Q: What does ML-r²SCAN+rVV10 give for Os(0001) on Co-ended CoSi(111) (FeSi structure) (remark: this method failed a lab check)?
A: The work of separation is 4.23 J/m².

Q: What does ML-r²SCAN+rVV10 give for Sc(0001) on Sc2Si2O7(110) (thortveitite structure) (remark: this method failed a lab check)?
A: The work of separation is 1.87 J/m².

Q: What does ML-r²SCAN+rVV10 give for Al3Sc (111) on baddeleyite-type ZrO2 (001) (remark: this method failed a lab check)?
A: The work of separation is 1.47 J/m².

Task: estimate the ML-r²SCAN+rVV10 result for Pb(111) on Sr-ended SrZrO3(010) (orthorhombic perovskite structure) (remark: this method failed a lab check).
Answer: work of separation 0.53 J/m²

Task: estimate the ML-r²SCAN+rVV10 result for Al (001) on Ti-terminated Ti3AlC2 (0001) (remark: this method failed a lab check).
Answer: work of separation 3.94 J/m²

Task: estimate the ML-r²SCAN+rVV10 result for Sr(111) on Pd2Si(10−11) (Fe2P structure) (remark: this method failed a lab check).
Answer: work of separation 2.15 J/m²

Q: What does ML-r²SCAN+rVV10 give for NiAl (110) on SnO2-terminated BaSnO3 (001) (remark: this method failed a lab check)?
A: The work of separation is 1.95 J/m².

Q: What does ML-r²SCAN+rVV10 give for Pb (001) on N-terminated tungsten carbide-type TaN (10−12) (remark: this method failed a lab check)?
A: The work of separation is 0.86 J/m².

Q: What does ML-r²SCAN+rVV10 give for Rh (111) on B-terminated ReB2 (0001) (remark: this method failed a lab check)?
A: The work of separation is 3.91 J/m².

Task: estimate the ML-r²SCAN+rVV10 result for Tl (0001) on VN (001) (remark: this method failed a lab check).
Answer: work of separation 0.89 J/m²

Task: estimate the ML-r²SCAN+rVV10 result for Mg (0001) on PtSi (111) (remark: this method failed a lab check).
Answer: work of separation 2.14 J/m²

Task: estimate the ML-r²SCAN+rVV10 result for Sb (0001) on Ca-terminated CaSnO3 (010) (remark: this method failed a lab check).
Answer: work of separation 0.38 J/m²

Task: estimate the ML-r²SCAN+rVV10 result for TiN (001) on β-silicon nitride-type Si3N4 (10−10) (remark: this method failed a lab check).
Answer: work of separation 1.95 J/m²

Q: What does ML-r²SCAN+rVV10 give for Zn (0001) on CaTiO3 (001) (remark: this method failed a lab check)?
A: The work of separation is 0.65 J/m².

Task: estimate the ML-r²SCAN+rVV10 result for Au (111) on Y2SiO5 (001) (remark: this method failed a lab check).
Answer: work of separation 0.77 J/m²

Task: estimate the ML-r²SCAN+rVV10 result for CuAu(101) on BiOCl(001) (matlockite structure) (remark: this method failed a lab check).
Answer: work of separation 0.41 J/m²

Q: What does ML-r²SCAN+rVV10 give for Na (110) on Ti-terminated Ti3SiC2 (0001) (remark: this method failed a lab check)?
A: The work of separation is 1.41 J/m².

Task: estimate the ML-r²SCAN+rVV10 result for Cu (111) on bixbyite-type In2O3 (110) (remark: this method failed a lab check).
Answer: work of separation 1.58 J/m²

Task: estimate the ML-r²SCAN+rVV10 result for Bi (0001) on MoSi2 (001) (remark: this method failed a lab check).
Answer: work of separation 0.94 J/m²

Task: estimate the ML-r²SCAN+rVV10 result for Ce (001) on SrO-terminated SrTiO3 (001) (remark: this method failed a lab check).
Answer: work of separation 1.26 J/m²

Task: estimate the ML-r²SCAN+rVV10 result for Pb (111) on LiTaO3 (11−20) (remark: this method failed a lab check).
Answer: work of separation 0.40 J/m²

Task: estimate the ML-r²SCAN+rVV10 result for Pt (111) on KMgF3 (110) (remark: this method failed a lab check).
Answer: work of separation 0.55 J/m²

Q: What does ML-r²SCAN+rVV10 give for In (101) on ZrC (001) (remark: this method failed a lab check)?
A: The work of separation is 1.61 J/m².

Task: estimate the ML-r²SCAN+rVV10 result for Ni (111) on BaO (110) (remark: this method failed a lab check).
Answer: work of separation 1.30 J/m²